Machine-learning estimates, not calculations

- TiNiSn(100)/Sb<sub>2</sub>S<sub>3</sub>(100) interface: ML-predicted r²SCAN+rVV10 interface separation energy 1.46 J m⁻²